Rough figures, taken from calculations and perturbed at random

Within approximate r2SCAN, interstitial Ti diffusion in cubic CdTe (F$\bar{4}$3m) (zinc-blende, q = +2, unpaired electrons: 2) is found to have a migration barrier (in all three dimensions) of 0.37 eV.

Within approximate HSE06, Li on Zn's site next to W on In's site in InGaZnO4 (P2/m) (an ordered alloy) is found to have a binding energy (positive if they attract) (Fermi level at the conduction band's bottom) of 0.43 eV.